Surrogate-model predictions

ML-estimated r2SCAN+rVV10 predicts that rhombohedral RbHoS$_{2}$(10$\bar{1}$4)/cubic InAs(110) has a work of separation of 0.5 J/m². ML-estimated r2SCAN+rVV10 gives P42/mnm IrO2(110) on F-43m ZnS(110) (remark: this method failed a lab check: work of separation) a work of separation of 1.2 J/m².